- NiCu2Zn in P4/mmm: ML-r²SCAN, quasi-harmonic to first order mean linear thermal expansion at 300 K by r2SCAN 13.9 10⁻⁶/K
- ordered Ag2Hf0.75Zr0.25P2O8 in P-1, neutral missing O atom (VO), O-rich: ML-HSE06 defect formation energy 3.80 eV
- (111) Al13CdAg2PAu5 surface in P4/mmm: ML-r²SCAN work function 4.34 eV
- CaTiO3 (001) covered by PdCoO2 (0001): ML-r²SCAN+rVV10 (remark: this method failed a lab check) work of separation 2.15 J/m²
- Mg2ZnP2 in I-42d: ML-r²SCAN+rVV10 mean linear thermal expansion at 300 K 10.8 ppm/K
- amorphous 26.7In2O3–21.5Ga2O3–26.7GeO2–25.2TiO2 (mol%): ML-r²SCAN (remark: a learned potential made the glass) static dielectric constant 14.2
- Pd3Mn on amorphous HfO2: ML-r²SCAN (remark: a learned potential made the glass; this method failed a lab check) effective work function 4.68 eV
- Pt(111) on LiNbO3(11−20) (lithium niobate structure): ML-r²SCAN+rVV10 with HSE06 band edges electron barrier 1.52 eV
- Sr7Gd5Dy3O22 in Pmmm: ML-r²SCAN hole mass 2.65 m_e
- Al (111)/LiYF4 (101) (scheelite structure) interface: ML-r²SCAN+rVV10 with HSE06 band edges electron barrier 3.21 eV
- (100) SrTaO3 surface in Pnma: ML-r²SCAN surface energy 1.32 J/m2
- Sc2Mo3O12 in Pbcn: ML-r²SCAN electronic permittivity 3.22
- single-layer ZrSe3 supported on Fe (100): ML-r²SCAN+rVV10 with HSE06 band edges (remark: this method failed a lab check) electron barrier 0.29 eV
- (100) SrBiBSe4 surface in C2/m, from the bulk band edges: ML-r²SCAN ionization energy 5.27 eV
- Re (0001)/Sr-ended SrSnO3 (010) (orthorhombic perovskite structure) interface: ML-r²SCAN+rVV10 (remark: this method failed a lab check) work of separation 0.99 J/m²
- Am2Sb2O7 in P-3: ML-r²SCAN energy of formation -2.27 eV/atom